Approximate values from a learned model for materials that may not exist.

formula, symmetry, case, method, remark, result
HoMgCo4Ge14B2, P3m1, -, ML-r²SCAN, 4f levels left out, estimated band gap 0.00 eV
glassy indium silicon aluminum oxide (In0.57Si0.32Al0.11O1.66), -, -, ML-r²SCAN, a learned potential made the glass, low-frequency dielectric constant 10.9
Sc2Mn3Co, R-3m, -, ML-r²SCAN, -, bulk modulus 80 GPa
cubic YPt2(111) contact on rhombohedral GeTe(11-20), -, -, ML-r2SCAN+rVV10 with HSE06 band edges, this method failed a lab check, n-type barrier height 0.57 eV
cubic ZnCr2O4(100)/tetragonal SrZnF4(001) heterojunction, -, -, ML-r2SCAN+rVV10 with HSE06 band edges, -, valence band offset (ZnCr2O4 relative to SrZnF4) 3.32 eV
ZrCaSiP, P4/nmm, (110) face, ML-r²SCAN, -, surface energy 0.76 J/m2
FrLiCuH4, P2/c, -, ML-r2SCAN+rVV10, -, electron band mass 0.70 m0
Sm2CrN3, Immm, -, ML-r2SCAN+rVV10, -, formation energy per atom -1.45 eV/atom
"melt-quenched amorphous Hf-Al-Zr (15 at.% Al and 13 at.% Zr, balance Hf)", -, -, ML-r²SCAN, a learned potential made the glass; the modulus is about 15% above a fully relaxed glass's, Young's modulus 95 GPa
Be2Cd7S2O7, C222, -, ML-r²SCAN, -, modulus of rigidity (G) 27.8 GPa
MgZnAs2, P21/c, (001) surface, ML-r²SCAN, -, VBM depth below vacuum 4.61 eV
Sr8TiPb7O24, Imma, -, ML-r²SCAN, -, modulus of rigidity (G) 60 GPa
monolayer MoS2 on Hf(0001), -, -, ML-r2SCAN+rVV10 with HSE06 band edges, this method failed a lab check, n-type barrier height 0.88 eV
KSn3Te4, Cmmm, "v_Te migration, path: the easiest", ML-r2SCAN on a learned potential's paths, -, migration barrier 0.76 eV
Ca2TiO4, P4122, -, ML-HSE06, -, optical dielectric constant 3.64
P4/mbm Hf3Ge2(100) on F-43m AlP(111)A, -, -, ML-r2SCAN+rVV10, this method failed a lab check, work of interfacial separation 2.63 J/m2
(NH4)2Ti(H2P2O7)2·2H2O, P-1, -, ML-r2SCAN+U+rVV10, -, electron band mass 34 m0
"glassy SiCaBON (30.9 at.% Si, 8.7 at.% Ca, 3.9 at.% B, 16.4 at.% O and 40.1 at.% N)", -, -, ML-r2SCAN+rVV10, a learned potential made the glass, density ρ 2.83 g cm⁻³
MgNbRu2, C2/m, "neutral v_Nb, niobium-rich environment", ML-r²SCAN, -, ΔEf 4.10 eV
CaPdSnSb, Cmcm, -, ML-r2SCAN+rVV10, -, Drude plasma energy ħΩ_p 4.33 eV
Ta2W2As, I4/mmm, -, ML-r²SCAN, -, modulus of rigidity (G) 91 GPa
ScHfPdPt, P-4m2, -, ML-r²SCAN, -, formation energy per atom -0.98 eV/atom
U2TiN2, P-3m1, (01-11) face, ML-r²SCAN, -, E_vac − EF 2.75 eV
CaGa2GeN4, I-42m, -, ML-GW (G0W0 from HSE06), -, estimated band gap 3.54 eV